Machine-learning estimates for known or invented materials (not calculations)

When a (10-1)-oriented Gd2GeB2O8 surface [P21/c] is calculated with ML-RPBE, the RPBE-calculated hydrogen adsorption energy ΔE_H* is 0.93 eV.
We ran ML-RPBE on a (110)-oriented Ta3Cr2Te25 surface [P4/mmm] and found that its RPBE-calculated nitrogen adsorption energy ΔE_N* is 1.49 eV.
We ran an ML model of the study of adsorption in HSE06 (starting from r²SCAN's structures) on a (20-23)-oriented Ba5Pr5Al2Rh3 surface [P63mc] and found that its HSE06-calculated chlorine adsorption energy ΔE_Cl is -3.06 eV.
We ran ML-RPBE on a (0001)-oriented Ag5Sb2 surface [R-3m] and found that its RPBE-calculated chlorine adsorption energy ΔE_Cl* is -0.15 eV.